- Sr₄RaS₅ (No. 12), at a temperature of 300 K: ML-r2SCAN volumetric heat capacity at constant volume 1.37 MJ/(m³ K)
- In₂Sr₂O₂S₃ (No. 12), at a temperature of 300 K: ML-r2SCAN volumetric heat capacity at constant volume 1.71 MJ/(m³ K)
- SnAlBeCaF₃ (No. 148), at a temperature of 300 K: ML-r2SCAN volumetric heat capacity at constant volume 1.95 MJ/(m³ K)
- BaZrB₂O₆ (No. 148), at a temperature of 300 K: ML-r2SCAN volumetric heat capacity at constant volume 2.05 MJ/(m³ K)